These calculated values have been blurred a little, so none is exact.

Within approximate HSE, the (2+/+) defect level above the top of the valence band for a H–Y defect pair (H_i–Y_Ge) in alpha-quartz germania (remark: the host may rearrange around Y_Ge–H_i(+2)) comes to about 0.59 eV.
For a film of cubic LaAlO3 (110) on monoclinic HfSe3 (001), we find the approximate r2SCAN+rVV10 with HSE06 band edges hole barrier from LaAlO3 into HfSe3 to be -1.53 eV.
Estimated W_sep for a cubic VIr3 (111)/hexagonal SrPd5 (0001) junction (approximate r2SCAN+rVV10): about 4.31 J/m2.
With approximate r²SCAN, the electron barrier from Ge into Si0.5Ge0.5 for the interface of Si0.5Ge0.5 grown on (001) germanium (remark: the alloy is an ordered stand-in) is -0.07 eV.
Note that the approximate r²SCAN E_bind of the vacancy-impurity complex (attractive if > 0) for vacancy-mediated vanadium diffusion on the Ru sublattice in ruthenium metal (Ru) (P6_3/mmc, hcp) is -0.07 eV.
For a vacancy–vacancy defect pair (Va_O–Va_O) in IGZO (InGaZnO4) (P2/m, an ordered alloy), the approximate r²SCAN metastable (3+/2+) defect level above the top of the valence band is about 0.33 eV.
With the approximate r²SCAN functional, the free energy of grain boundary segregation for Pt in Mo at 500 K works out to about -1.25 eV.
Approximate HSE predicts the E(solute at interface) − E(solute in bulk Si0.75Ge0.25) for F as an interstitial at the interface of Si0.75Ge0.25 on Si(001) (1.69×10¹⁴ per cm²) (remark: the alloy is an ordered stand-in) to be 0.0 eV.
Approximate HSE predicts the shift in band alignment of AlAs with respect to GaAs for the AlAs/GaAs(001) heterojunction with an interfacial Cl interstitial (1.56×10¹⁴ per cm²) to be about 0.1 eV.
If approximate HSE is used for a Sn–S defect pair (Sn_Ga–S_O) in β-gallium(III) oxide, the resulting metastable (3+/2+) defect level above the top of the valence band is 1.4 eV.
The entry for H hopping between interstitial positions in zinc sulphide (ZnS) (F-43m, zinc-blende, -1 charge state) records the approximate r²SCAN three-dimensional migration energy as 1.0 eV.
At the approximate HSE level, the pair binding energy (neutral pair from neutral constituents, energy cost of separating the pair) for a Si–Hf defect pair (Si_Ge–Hf_Ge) in alpha-quartz germania (P3_121) is 0.6 eV.
In the approximate HSE description of a Sn–Nb defect pair (Sn_Hf–Nb_Hf) in monoclinic hafnia, the (2-/3-) defect level below the bottom of the conduction band is 0.8 eV.
Using approximate r²SCAN, we find that the lowest obtained energy ΔE_min at 4.87 Å defect spacing and charge +1, measured from the closest-pair configuration for Al on Hf's site next to a vacancy of O in monoclinic HfO2 (P21/c) is about 0.72 eV.
The predicted p-type barrier height for hexagonal Ru (10-10) on top of rhombohedral KBiS2 (10-14) (remark: this method failed a lab check: a barrier's change between two metals on one substrate), using approximate r2SCAN+rVV10 with HSE06 band edges, is 1.92 eV.
For the W_sep of Os(0001) on TiO2-ended BaTiO3(001) (cubic perovskite structure) (remark: this method failed a lab check: a work of adhesion's change between two substrates), approximate r2SCAN+rVV10 yields about 1.53 J/m2.
The E_bind of the vacancy-impurity complex (attractive if > 0) obtained with approximate r²SCAN for Va_Nb-mediated Mn_Nb diffusion in niobium metal (Nb) (Im-3m, bcc) is 0.22 eV.
Turning to a β-Ga1.25Al0.75O3/β-Ga2O3 heterostructure, pseudomorphic on β-Ga2O3(−201) (remark: this method failed a lab check: barrier for holes), the approximate dielectric-dependent hybrid + SOC hole barrier from β-Al0.75Ga1.25O3 into β-Ga2O3 amounts to about -0.1 eV.
